- Cu2SnCl6 in R-3: ML-r2SCAN+rVV10 atomization energy per atom with SOC 3.1 eV/atom
- PdFe2MgLa6 in No. 123: ML-DFT-r2SCAN atomization energy per atom with SOC 3.9 eV/atom